- amorphous Te₁₄.₉Si₁₂.₁La₇.₆O₆₅.₄: ML-r2SCAN with HSE06's shift (remark: a learned potential made the glass; this method failed a lab check) estimated Tauc optical gap 4.02 eV
- Er₅Si₃/Si(110) metal-semiconductor junction: ML-r²SCAN specific interface energy γ_i 0.62 J m-2
- CdZn3S4 [P3m1]: ML-r²SCAN effective mass (holes) 1.13 m₀
- amorphous Bi31Te29Nb22Ta18 oxide: ML-r2SCAN+rVV10 (remark: a learned potential made the glass) energy of formation ΔE_f -2.02 eV per atom